Estimated by a model fitted to DFT

With estimated r²SCAN+rVV10, we obtain for Pm-3m potassium magnesium hydride (110) on I-42d copper indium diselenide (110) a work of separation of 0.98 J/m².
Calculations on P63/mmc magnesium(10-11) on Fm-3m yttrium dihydride (111) with estimated r²SCAN+rVV10 yield a work of separation of 1.18 J/m².